Output of a DFT surrogate (not calculations)

compound, space group, theory, reflectivity at 550 nm [%]
Hf5CuPb3, P63/mcm, ML-DFT-r2SCAN, 48.2